Predictions of a model fitted to DFT for possibly hypothetical materials (not first-principles results):

Compound  Method  Interface dipole (ID) [eV]
hexagonal ZnO (0001)B/tetragonal Bi₂O₂Se (101) junction, fit 3  ML-r2SCAN+rVV10  0.97
Fm-3m SnTe(111) on P21/c HfO2(10-1)  ML-r2SCAN+rVV10  0.37
tetragonal Ba₂ZrO₄ (110)/hexagonal Si₃N₄ (0001) junction  ML-r2SCAN+rVV10  -2.08
trigonal CaCd₂P₂ (0001)/rhombohedral CaCN₂ (011̄2) junction  ML-r2SCAN+rVV10  0.82
Fm-3m LiCl(100) on P-43n Ag3PO4(100)  ML-r2SCAN+rVV10  -0.26
P4/mbm Hf3Si2(100) on F-43m InP(100)  ML-r2SCAN+rVV10  -1.67
tetragonal InGaAs₂ (112) [zincblende (110)]/γ-Bi₂MoO₆ (100) junction  ML-r2SCAN+rVV10  -0.09
C15 ZrW₂ (111)/tetragonal MgF₂ (100) junction  ML-r2SCAN+rVV10  -0.09